Rough figures, taken from calculations and perturbed at random.

Based on approximate HSE06, the association energy (neutral defects, positive = bound) for the V(Al)–O(N) center in wurtzite AlN (remark: v_Al can rearrange into a lower defect) is estimated at about 5.17 eV.
For the Ge(Al)–Ge(Al) center in corundum (Al2O3), the approximate HSE06 association energy (neutral defects, positive = bound) is about 1.48 eV.
The association energy (neutral defects, positive = bound) for the O(N)–Mg(Si) center in β-Si3N4 (remark: the host may rearrange around O_N(0)), according to approximate HSE06, is 5.39 eV.
[approximate HSE06] The association energy (neutral defects, positive = bound) for the V(Hf)–F(O) center in polar orthorhombic HfO2 (Pca21, no. 29) (remark: the host may rearrange around F_O–v_Hf(0); F_O–v_Hf can rearrange into a lower defect; v_Hf(0) can rearrange into a lower defect; the host may rearrange around v_Hf(0); v_Hf can rearrange into a lower defect) is 5.81 eV.
The approximate HSE06 association energy (neutral defects, positive = bound) for the P(Si)–B(Si) center in sinoite (Si2N2O) is 5.56 eV.
What does approximate HSE06 give for the association energy (neutral defects, positive = bound) of Cl on Te's site next to Na on Cd's site in zinc-blende CdTe (F-43m)? 2.0 eV.
Approximate HSE06 predicts the association energy (neutral defects, positive = bound) for the Sn(In)–C(P) center in cubic InP (F-43m, no. 216) to be 1.72 eV.
The approximate HSE06 number for the association energy (neutral defects, positive = bound) of the H(i)–Ga(Mg) center in rock salt MgO is about 2.49 eV.
